Estimated by a model fitted to DFT

monoclinic HfO2 (P21/c), nearest-neighbour configuration of the Cu_i defect and a vacancy on the Hf sublattice | ML-predicted HSE06 | binding energy (positive if they attract) (v_Hf(-3) + Cu_i(+2) → v_Hf–Cu_i(-1)): 4.41 eV